Estimates for ideal, clean interfaces

rutile IrO2(101) on top of CsCl-type NdHg(111); ML-estimated r2SCAN+rVV10; work of separation 4.12 J/m²
cubic ScAl3(111) on top of tetragonal Nb5Si3(101); ML-estimated r2SCAN+rVV10; work of separation 3.13 J/m²
tetragonal Ta2B(211) on top of bcc Na(110); ML-estimated r2SCAN+rVV10; work of separation 1.38 J/m²
MAX-phase Ti2AlN(0001) on top of marcasite-type CuSe2(001); ML-estimated r2SCAN+rVV10; work of separation 4.24 J/m²